These calculated values have been blurred a little, so none is exact.

The approximate hybrid DFT (HSE06) migration barrier for 3D percolation for Br diffusing interstitially in zinc-blende BN (singly positive) is 5.51 eV.
Density functional theory with approximate DFT (r2SCAN) puts the segregation energy from bulk GaAs for the C-on-As or C-on-P substitutional defect at the interface of In0.5Ga0.5P on (001) GaAs (0.78×10¹⁴ atoms/cm²) at about -0.04 eV.
Q: What is the approximate PBE0 (2-/0) charge transition level above the VBM for interstitial O in hexagonal La2O3 (P-3m1)? A: about 2.87 eV.
Evaluating the binding energy Eb for neutral defects (positive if bound) for the Mg–Mg complex (Mg_Si–Mg_Si) in 4H-SiC (remark: Mg_Si–Mg_Si can rearrange into a lower defect) with approximate hybrid DFT (HSE06) gives about 0.59 eV.
Next is As_Ge at the a-Ti0.50Ge0.50/Ge contact (plane 2, site 2, 4 Ge neighbours, sample 1), where approximate HSE06 (VASP, unrelaxed) puts the E_seg relative to the bulk at -0.77 eV.
The approximate r2SCAN+rVV10 with HSE06 band edges conduction band offset ΔEc (positive if lower in YCuS2) for CeO2(111) on YCuS2(001) is -0.40 eV.
The approximate DFT (r2SCAN) value of the energy of segregation from the silicon interior to the interface for the Li interstitial at the interface between the Si layer and the underlying Si0.75Ge0.25(001) (1.66×10¹⁴ atoms/cm²) (remark: the alloy is an ordered stand-in) is about -0.01 eV.
The approximate DFT (r2SCAN) functional places the partition energy in In0.25Ga0.75As relative to GaAs for S in place of As at the interface of In0.25Ga0.75As on GaAs(001) (1.56×10¹⁴ per cm²) at -0.3 eV.
Our approximate r2SCAN+rVV10 with HSE06 band edges estimate of the n-type Schottky barrier for monolayer BiOCl on Ag(110) (remark: this method failed a lab check: a barrier's change between two contacts, against spectra) is about -0.66 eV.
